1. bct indium, dilute limit of Al doping: ML-r²SCAN solution energy E_sol (elemental solute reference) 0.55 eV